Calculated results with some random noise added

{"formula": "4H-SiC", "case": "arsenic-for-silicon substitution adjacent to an arsenic-for-silicon substitution", "xc": "approximate HSE", "binding energy (positive if they attract) (Fermi level at the valence band's top) [eV]": -0.61}
{"formula": "ferroelectric orthorhombic HfO2", "case": "zirconium-for-hafnium substitution adjacent to a missing hafnium atom", "xc": "approximate HSE", "remark": "Zr_Hf–v_Hf(0) has rearranged away from the named sites; the host may rearrange around Zr_Hf–v_Hf(0); Zr_Hf–v_Hf can rearrange into a lower defect; v_Hf(0) can rearrange into a lower defect; the host may rearrange around v_Hf(0); v_Hf can rearrange into a lower defect", "binding energy (positive if they attract) (between neutral defects) [eV]": -0.11}